Estimates for ideal, clean interfaces

Crystal & Functional & Remark & Result \\
\hline
TiSe(10$\bar{1}$0) [P6$_{3}$/mmc]/LaSn$_{3}$(100) [Pm$\bar{3}$m] & ML-r2SCAN+rVV10 & - & separation work 1.05 J/m^2 \\
Lu(10$\bar{1}$0) [P6$_{3}$/mmc]/Zr$_{3}$Si(100) [P4$_{2}$/n] & ML-r2SCAN+rVV10 & - & separation work 3.08 J/m^2 \\
LuIr$_{2}$(100) [Fd$\bar{3}$m]/NaCl(100) [Fm$\bar{3}$m] & ML-r2SCAN+rVV10 & this method failed a lab check: work of separation & separation work 0.61 J/m^2 \\
TaB$_{2}$(10$\bar{1}$1) [P6/mmm]/MgPd(110) [Pm$\bar{3}$m] & ML-r2SCAN+rVV10 & - & separation work 2.79 J/m^2 \\
BaF$_{2}$(110) [Fm$\bar{3}$m]/Mg$_{2}$Si(110) [Fm$\bar{3}$m] & ML-r2SCAN+rVV10 & - & separation work 1.03 J/m^2 \\
ZnS(111)A [F$\bar{4}$3m]/Bi$_{2}$Te$_{2}$S(0001) [R$\bar{3}$m] & ML-r2SCAN+rVV10 & - & separation work 0.22 J/m^2 \\
P-3m1 Ti2O(10-10) on I41/amd ZrSiO4(110) & ML-r2SCAN+rVV10 & this method failed a lab check: work of separation & separation work 2.66 J/m^2 \\
VN(100) [Fm$\bar{3}$m]/PrOBr(001) [P4/nmm] & ML-r2SCAN+rVV10 & this method failed a lab check: work of separation & separation work 0.46 J/m^2 \\
P6/mmm NbB2(11-20) on P-62m Pt2Ge(10-10) & ML-r2SCAN+rVV10 & - & separation work 3.7 J/m^2 \\
P4/nmm PaAs2(001) on P63/mmc YSF(10-10) & ML-r2SCAN+rVV10 & this method failed a lab check: work of separation & separation work 0.59 J/m^2 \\
PtSi(011)–Ce(001) interface & ML-r2SCAN+rVV10 & this method has passed no lab check, and failed one on pairs that react & ideal work of separation (W$_{sep}$) 3.31 J/m^2 \\
La$_{2}$O$_{2}$Te(103) [I4/mmm]/KYS$_{2}$(10$\bar{1}$4) [R$\bar{3}$m] & ML-r2SCAN+rVV10 & - & separation work 1.12 J/m^2 \\
ScTe(10$\bar{1}$0) [P6$_{3}$/mmc]/Bi$_{2}$Se$_{3}$(0001) [R$\bar{3}$m] & ML-r2SCAN+rVV10 & this method failed a lab check: work of separation & separation work 0.29 J/m^2 \\
YB$_{12}$(111) [Fm$\bar{3}$m]/YPt$_{2}$(111) [Fd$\bar{3}$m] & ML-r2SCAN+rVV10 & - & separation work 5.23 J/m^2 \\
PrPt$_{2}$(100) [Fd$\bar{3}$m]/Rh(100) [Fm$\bar{3}$m] & ML-r2SCAN+rVV10 & - & separation work 4.19 J/m^2 \\
Ag(111) [Fm$\bar{3}$m]/HfS$_{3}$(001) [P2$_{1}$/m] & ML-r2SCAN+rVV10 & this method failed a lab check: work of separation & separation work 0.67 J/m^2 \\
MoSi-terminated Mo$_{3}$Si(001)–Mo(110) interface & ML-r2SCAN+rVV10 & this method has passed no lab check, and failed one on pairs that react & ideal work of separation (W$_{sep}$) 4.85 J/m^2 \\
Sn(100) [I4$_{1}$/amd]/TmTl(100) [Pm$\bar{3}$m] & ML-r2SCAN+rVV10 & - & separation work 2.27 J/m^2 \\
YTaO$_{4}$($\bar{1}$11)–Au(111) interface & ML-r2SCAN+rVV10 & this method failed a lab check: a work of adhesion's change between two substrates & ideal work of separation (W$_{sep}$) 0.58 J/m^2 \\
YSi(001) [Cmcm]/Cu$_{3}$Al(001) [Pmmn] & ML-r2SCAN+rVV10 & - & separation work 2.2 J/m^2 \\
Cmc21 Ge2ON2(110) on P-3m1 MgBr2(0001) & ML-r2SCAN+rVV10 & - & separation work 0.21 J/m^2 \\
Zr$_{5}$Ge$_{3}$(10$\bar{1}$0) [P6$_{3}$/mcm]/SiGe(110) [F$\bar{4}$3m] & ML-r2SCAN+rVV10 & this method failed a lab check: work of separation & separation work 3.25 J/m^2 \\
Im-3m Li(100) on Im-3m W(110) & ML-r2SCAN+rVV10 & - & separation work 2.38 J/m^2 \\
NbAs(001) [I4$_{1}$md]/MgSb$_{2}$O$_{6}$(001) [P4$_{2}$/mnm] & ML-r2SCAN+rVV10 & this method failed a lab check: work of separation & separation work 5.42 J/m^2 \\
Cu(110) [Fm$\bar{3}$m]/WB$_{2}$(0001) [P6$_{3}$/mmc] & ML-r2SCAN+rVV10 & - & separation work 4.21 J/m^2 \\
Au(110) [Fm$\bar{3}$m]/Ta$_{2}$C(0001) [P$\bar{3}$m1] & ML-r2SCAN+rVV10 & - & separation work 3.92 J/m^2 \\
I4/mcm Pt3Ge(211) on R3m NiS(11-20) & ML-r2SCAN+rVV10 & - & separation work 1.87 J/m^2 \\
P63/mmc Ti2InN(0001) on R-3c Ga2O3(01-12) & ML-r2SCAN+rVV10 & this method failed a lab check: work of separation & separation work 4.15 J/m^2 \\
LaH$_{2}$(111) [Fm$\bar{3}$m]/PtCoO$_{2}$(01$\bar{1}$2) [R$\bar{3}$m] & ML-r2SCAN+rVV10 & - & separation work 2.73 J/m^2 \\
PtIn$_{2}$(110) [Fm$\bar{3}$m]/LaRh$_{2}$(110) [Fd$\bar{3}$m] & ML-r2SCAN+rVV10 & - & separation work 2.46 J/m^2 \\
Nb$_{2}$C(100) [Pnma]/CaTi$_{2}$O$_{4}$(010) [Cmcm] & ML-r2SCAN+rVV10 & - & separation work 2.83 J/m^2 \\
I4/mcm Ta2Ni(110) on Pnma BaCu2Se2(001) & ML-r2SCAN+rVV10 & this method failed a lab check: work of separation & separation work 3.75 J/m^2 \\